Estimates from a network trained on simulations for real and hypothetical materials

Crystal	Space group	Functional	Remark	Highest optical phonon frequency at Γ [cm⁻¹]
MgIr2P	P1	ML-r²SCAN	without LO-TO splitting	478